Estimated by a model fitted to DFT

Crystal & Theory & Remark & W$_{sep}$ [J m⁻²] \\
\hline
tugarinovite-type WO$_{2}$ (100) with a Sr (111) overlayer & ML-predicted r2SCAN+rVV10 & this method has passed no lab check, and failed one on pairs that react & 1.74 \\
Pnma SrZrO3(010) on R-3 Ba2BiSbO6(01-12) & ML-predicted r2SCAN+rVV10 & - & 1.6 \\
orthorhombic BaPdS$_{2}$ (110) on an antifluorite Li$_{2}$O (111) substrate & ML-predicted r2SCAN+rVV10 & - & 0.46 \\
P63/mcm Hf5Si3(10-10) on P63/mmc Ru(10-11) & ML-predicted r2SCAN+rVV10 & - & 5.4 \\
cubic NiMnSb (111) on an orthorhombic Sr$_{2}$PdO$_{3}$ (001) substrate & ML-predicted r2SCAN+rVV10 & this method failed a lab check: work of separation & 2.22 \\
pyrite-type PdSb$_{2}$ (110) on a B2 YAg (110) substrate & ML-predicted r2SCAN+rVV10 & - & 2.57 \\
P63/mmc Hf2S(0001) on P63/mcm Mn5Ge3(10-10) & ML-predicted r2SCAN+rVV10 & - & 3.54 \\
tetragonal Hf$_{3}$Ge$_{2}$ (100) on a tetragonal Ba$_{4}$Sb$_{2}$O (001) substrate & ML-predicted r2SCAN+rVV10 & this method failed a lab check: work of separation & 1.65 \\
orthorhombic HfSi (001) on a chalcopyrite CuAlTe$_{2}$ (110) substrate & ML-predicted r2SCAN+rVV10 & this method failed a lab check: work of separation & 1.24 \\
orthorhombic NiGe (101) on a fluorite-type PrH$_{2}$ (111) substrate & ML-predicted r2SCAN+rVV10 & - & 2.14 \\
P6/mmm YB2(11-20) on Fm-3m GeTe(100) & ML-predicted r2SCAN+rVV10 & this method failed a lab check: work of separation & 2.12 \\
hexagonal La (0001) on an orthorhombic NiSi (011) substrate & ML-predicted r2SCAN+rVV10 & - & 3.18 \\
MAX-phase V$_{2}$GaC (0001) on a hexagonal ZrNi$_{3}$ (10-10) substrate & ML-predicted r2SCAN+rVV10 & - & 5.2 \\
rhombohedral trifluoride-type AlF$_{3}$ (01−12) with a CuPd (110) overlayer & ML-predicted r2SCAN+rVV10 & this method failed a lab check: a work of adhesion's change between two substrates & 0.36 \\
orthorhombic NiSi (001) on a tetragonal RbAgO (110) substrate & ML-predicted r2SCAN+rVV10 & this method failed a lab check: work of separation & 1.08 \\
Pm-3m Ti3InN(100) on Fm-3m BaSe(100) & ML-predicted r2SCAN+rVV10 & this method failed a lab check: work of separation & 0.83 \\